Learned estimates of DFT results for possibly hypothetical materials (not simulated directly)

Os(0001) on MoSi2(001) (molybdenum disilicide structure)
functional: ML-r²SCAN+rVV10
remark: this method failed a lab check
interfacial work of separation: 4.83 J m⁻²

rhombohedral Mn$_3$ScSe$_3$ (space group R$\bar{3}$, #148)
functional: ML-DD-r²SCANH with spin-orbit coupling
predicted band gap: 1.39 eV

melt-quenched amorphous Ta$_{0.47}$Si$_{0.4}$Y$_{0.13}$O$_{1.69}$N$_{0.32}$
functional: ML-DFT-r2SCAN
remark: a learned potential made the glass
predicted gap with tail states: 3.02 eV

TaCu2 (space group P-3c1)
functional: ML-DFT-r2SCAN
mean linear CTE at room temperature: 10.0 ppm/K